Within ML-r²SCAN, amorphous (Al2O3)0.25(HfO2)0.487(SiO2)0.262 (remark: a learned potential made the glass) is found to have a total dielectric constant (electronic + ionic) of 10.9.
Within ML-r²SCAN with HSE06 band edges, a substitutional W impurity at the Ta site in ScTaO4 (Pnc2) (remark: further charges may be stable) is found to have an E(+1/0) - E_VBM of 3.74 eV.
FeGe on an AlN(000-1) substrate was studied in ML-r²SCAN with HSE06 band edges (remark: this method failed a lab check), where its electron barrier height equals 2.22 eV.
Within ML-r²SCAN, HfGe (Pnma) is found to have an average linear thermal expansion coefficient at 300 K of 9.1 ppm/K.